These calculated values have been blurred a little, so none is exact

compound, symmetry, system, method, result
rutile SnO2, -, Ga_Sn-Zn_Sn complex, approximate HSE06, ε(-2/-3) referenced to the valence band edge 2.05 eV
SiO2, P3221, "interstitial Mg in charge state +2, α-quartz", approximate r2SCAN, migration barrier (along [0 0 1]) 0.07 eV